Machine-learning estimates for possibly hypothetical materials:

formula  space group  case  functional  remark  result
In3AsSe3  Pm  Cr substitutional on In (CrIn)  ML-r2SCAN+rVV10 with HSE06 band edges  further charges may be stable  transition level above valence band (+1/0) 0.16 eV
Al4Na2Si3Te6Se6  P1  -  ML-DFT (r2SCAN)  -  hole mass 2.45 m_e
β-AlGaO3/β-AlIn0.5Ga0.5O3 on β-Al0.5In0.5GaO3(010)  -  -  an ML model of a dielectric-dependent hybrid+SOC  this method failed a lab check  electron barrier from the first layer into the second -0.86 eV
LaCaBa2B24  Im-3m  (321) facet  ML-DFT (r2SCAN)  -  surface energy 2.11 J/m2